{"formula": "LiAc₂AgO₄", "sg": "P1̄", "xc": "ML-DFT-HSE06", "reflectance in the transparent region below the gap": 0.113}
{"formula": "Al₃ZnBi₃P₂Se₁₃", "sg": "P1", "xc": "ML-DFT-HSE06", "reflectance in the transparent region below the gap": 0.229}
{"formula": "Ba₂Ca(BO₃)₂", "sg": "C2/m", "xc": "ML-DFT-HSE06", "reflectance in the transparent region below the gap": 0.075}
{"formula": "SrAgScSe3", "sg": "P21/m", "xc": "ML-DFT-r2SCAN", "reflectance in the transparent region below the gap": 0.213}
{"formula": "AlCo(CN)₆", "sg": "P6₃/mmc", "xc": "ML-DFT-r2SCAN", "reflectance in the transparent region below the gap": 0.0486}
{"formula": "Bi₂MnInO₆", "sg": "P1", "xc": "ML-r2SCAN+U and HSE06", "reflectance in the transparent region below the gap": 0.163}
{"formula": "GdGaTiO₅", "sg": "Pbam", "xc": "ML-r2SCAN+U and HSE06", "reflectance in the transparent region below the gap": 0.119}
{"formula": "P₃N₅", "sg": "Cmcm", "xc": "ML-DFT-r2SCAN", "reflectance in the transparent region below the gap": 0.115}
{"formula": "BaAcScZrO6", "sg": "P1", "xc": "ML-DFT-HSE06", "reflectance in the transparent region below the gap": 0.119}
{"formula": "CsMnF₃", "sg": "P6₃/mmc", "xc": "ML-r2SCAN+U and HSE06", "reflectance in the transparent region below the gap": 0.0436}
{"formula": "YTmO₃", "sg": "P6₃/mmc", "xc": "ML-DFT-HSE06", "reflectance in the transparent region below the gap": 0.094}
{"formula": "Tl₃SbSe₃", "sg": "R3m", "xc": "ML-DFT-HSE06", "reflectance in the transparent region below the gap": 0.280}
{"formula": "VSb(AsO₄)₂", "sg": "P2₁/m", "xc": "ML-DFT-HSE06", "reflectance in the transparent region below the gap": 0.103}
{"formula": "NaCaAsO₄", "sg": "Pnma", "xc": "ML-r2SCAN+U and HSE06", "reflectance in the transparent region below the gap": 0.0544}
{"formula": "ErO(OCs)", "sg": "P21/m", "xc": "ML-DFT-HSE06", "reflectance in the transparent region below the gap": 0.090}
{"formula": "Ba₃ZrSn₂O₉", "sg": "P3̄m1", "xc": "ML-DFT-r2SCAN", "reflectance in the transparent region below the gap": 0.120}
{"formula": "Bi₂TeS₂", "sg": "Immm", "xc": "ML-DFT-HSE06", "reflectance in the transparent region below the gap": 0.365}
{"formula": "Ba₄Sc₂O₇", "sg": "Cmcm", "xc": "ML-DFT-HSE06", "reflectance in the transparent region below the gap": 0.102}
{"formula": "LiHCO₃", "sg": "P2₁/c", "xc": "ML-DFT-HSE06", "reflectance in the transparent region below the gap": 0.0395}
{"formula": "Rb₃GeF₅", "sg": "P4/mbm", "xc": "ML-DFT-HSE06", "reflectance in the transparent region below the gap": 0.0413}
{"formula": "BaNb₂O₆", "sg": "P6₃/mmc", "xc": "ML-DFT-HSE06", "reflectance in the transparent region below the gap": 0.107}
{"formula": "Gd₂SiO₅", "sg": "C2/c", "xc": "ML-r2SCAN and HSE06", "reflectance in the transparent region below the gap": 0.084}
{"formula": "SrGaAlO₄", "sg": "C2", "xc": "ML-DFT-r2SCAN", "reflectance in the transparent region below the gap": 0.070}
{"formula": "Ba₂Li₂CoO₂S₂", "sg": "I4/mmm", "xc": "ML-DFT-HSE06", "reflectance in the transparent region below the gap": 0.127}